ML-r²SCAN, quasi-harmonic to first order gives FeCoRh [P3m1, trigonal] an average linear CTE at 300 K (r2SCAN) of 10.4 ×10⁻⁶ K⁻¹.
ML-r2SCAN meta-GGA predicts that strontium fluoride [Fm-3m, cubic] has a mean linear CTE at 300 K of 17.8 ×10⁻⁶ K⁻¹.